Estimates, from a fitted model

compound | ML-estimated energy gap [electron volts]
monoclinic AsPbS3 [P21/c, #14] is 1.89
ZrOsO4 is 0.88
Na4Mg(GeS3)2 is 3.14
Rb2NaI6Au is 1.18
Tl2Cu2Si0.05Sn0.95S4 is 1.46
NdLa0.1Cr0.9O3 is 3.11
Pr3TeO7 is 3.78
Sc2S0.05O2.95 is 5.66